Formula, Space group, Functional, Effective mass of holes [m_0]
Na6Hf2Se7, C2/c, ML-r2SCAN+rVV10, 1.12
Ca2BeGeTe2S2, Pmn21, ML-DFT (r2SCAN), 0.40
FrSr2Mn3Cl11, P4/nnc, ML-r2SCAN+U+rVV10, 8.6
Sr(BF4)2, C2/m, ML-DFT (r2SCAN), 11.0